| Crystal | Functional | Remark | Result |
|---|---|---|---|
| InxGa1−xSb (x = 0.4375)/InxAl1−xAs (x = 0.25) heterostructure on InP(001) | ML-HSE06 with spin–orbit coupling | this method failed a lab check | barrier height for electrons going from In0.4375Ga0.5625Sb to In0.25Al0.75As 0.17 eV |
| InxGa1−xAs (x = 0.3125)/InxAl1−xAs (x = 0.3125) heterostructure on GaAs(001) | ML-HSE06 with spin–orbit coupling | this method failed a lab check | barrier height for electrons going from In0.3125Ga0.6875As to In0.3125Al0.6875As 0.52 eV |
| Ge/InAs1−xPx (x = 0.6875) heterostructure on ZnSe(001) | ML-HSE06 with spin–orbit coupling | this method failed a lab check | barrier height for electrons going from Ge to InAs0.3125P0.6875 -0.23 eV |
| ZnxMg1−xSe (x = 0.125)/InxAl1−xP (x = 0.875) heterostructure on InP(001) | ML-HSE06 with spin–orbit coupling | this method failed a lab check | barrier height for electrons going from Zn0.125Mg0.875Se to In0.875Al0.125P -0.52 eV |